ML-r2SCAN and r2SCAN+rVV10 predicts that rhombohedral manganese telluride (space group #167) has a static dielectric constant κ of 21.2.
ML-r2SCAN and r2SCAN+rVV10 gives Sb2S3 (space group P-1) a static dielectric constant κ of 11.5.
ML-r2SCAN and r2SCAN+rVV10 gives trigonal NaBaYBr6 (space group #163) a static dielectric constant κ of 6.50.
ML-r²SCAN predicts that rhombohedral K2Cd3F8 (space group #166) has a static dielectric constant κ of 5.49.
ML-r2SCAN+U and HSE06 gives triclinic KTlMnSi4O10 (space group #2) a static dielectric constant κ of 8.1.
ML-HSE06 gives monoclinic Sm2CaZrO6 (space group #14) a static dielectric constant κ of 25.7.
ML-r²SCAN gives monoclinic Bi2(SeO4)(TaO3)2 (space group #15) a static dielectric constant κ of 41.3.
ML-r2SCAN and r2SCAN+rVV10 gives KSmSe2 (space group R-3m) a static dielectric constant κ of 11.8.
ML-PBEsol+U predicts that monoclinic SrGd3Ta9O25 (space group #12) has a static dielectric constant κ of 26.7.
ML-HSEsol predicts that orthorhombic ordered Mg0.5Cd0.5CO2 (space group #44) has a static dielectric constant κ of 6.9.
ML-r2SCAN and r2SCAN+rVV10 predicts that CdBeS2 (space group Pna21) has a static dielectric constant κ of 8.6.
ML-r²SCAN predicts that cubic TaPtAl (space group #216) has a static dielectric constant κ of 24.6.
ML-r2SCAN+U, with HSE06's ε∞ predicts that monoclinic Fe3CoV4O16 (space group #5) has a static dielectric constant κ of 16.3.
ML-r2SCAN+U+rVV10 and HSE06 predicts that monoclinic LaCo2AlO5 (space group #14) has a static dielectric constant κ of 14.2.
ML-r2SCANh gives monoclinic CFe2S4 (space group #4) a static dielectric constant κ of 10.5.
ML-r²SCAN gives monoclinic Y3ONSe2 (space group #12) a static dielectric constant κ of 15.0.
ML-r²SCAN gives trigonal ordered AgIn0.5Ga0.5O2 (space group #164) a static dielectric constant κ of 10.1.
ML-r2SCANh predicts that tetragonal Y2Be2TiO7 (space group #113) has a static dielectric constant κ of 13.5.
ML-r²SCAN predicts that monoclinic LiAl2SiPO8 (space group #4) has a static dielectric constant κ of 4.75.
ML-r2SCAN+U, with HSE06's ε∞ predicts that Sr2Mn2Fe2H6O11 (space group P21/c) has a static dielectric constant κ of 12.4.
ML-r2SCAN0 predicts that Ca3MgCdO5 (space group Cm) has a static dielectric constant κ of 14.7.
ML-r2SCAN+U and HSE06 predicts that triclinic HgCr2(P2O7)2 (space group #2) has a static dielectric constant κ of 7.4.
ML-r2SCAN0 gives pyrochlore neodymium zirconate a static dielectric constant κ of 28.7.
ML-r2SCANh predicts that triclinic Sn7TiO16 (space group #2) has a static dielectric constant κ of 14.1.
ML-r²SCAN predicts that Ba5O4Te (space group Cmmm) has a static dielectric constant κ of 32.4.
ML-r²SCAN gives hexagonal yttrium scandate (space group #185) a static dielectric constant κ of 15.0.
ML-r²SCAN gives Cs2PdF6 (space group Fm-3m) a static dielectric constant κ of 4.54.
ML-LDA predicts that orthorhombic Sm3NbO4S3 (space group #33) has a static dielectric constant κ of 19.8.
ML-HSE06 predicts that MgHf4N6 (space group C2/m) has a static dielectric constant κ of 42.0.
ML-r2SCAN and r2SCAN+rVV10 gives hexagonal AgBaP (space group #194) a static dielectric constant κ of 22.3.
ML-r2SCANh predicts that orthorhombic Hf2TiO6 (space group #60) has a static dielectric constant κ of 30.6.
ML-r2SCAN and r2SCAN+rVV10 gives tetragonal ordered TlI0.8Cl0.2 (space group #79) a static dielectric constant κ of 17.9.